Compound, Symmetry, System, Theory, Remark, Trap level E_t − E_v (0/-) [eV]
BiLuO3, Pnma, magnesium incorporated on the lutetium sublattice, ML-HSE06, further charges may be stable, 0.21